Estimated by a model fitted to DFT

Hafnium interstitial migration in hexagonal SiC (P6₃mc) (4H, charge state +1) was studied in ML-estimated DFT-r2SCAN, where its migration barrier equals 2.16 eV.